Machine-learning estimates, not calculations

Calculations on a cubic CoSi(110)/cubic LuS(100) stack with surrogate r²SCAN+rVV10 yield a work of separation of 2 J/m^2.
Calculations on Fm-3m NiSi2(110) on I4/mmm Y2BiO2(101) with surrogate r²SCAN+rVV10 yield a work of separation of 1.09 J/m^2.
With surrogate r²SCAN+rVV10, we obtain for a cubic YZn(111)/monoclinic Ga₄GeO₈(201̄) stack (remark: this method failed a lab check: work of separation) a work of separation of 1.42 J/m^2.
Calculations on Fd-3m SrPd2(111) on P63/mmc MoTe2(0001) with surrogate r²SCAN+rVV10 (remark: this method failed a lab check: work of separation) yield a work of separation of 1.12 J/m^2.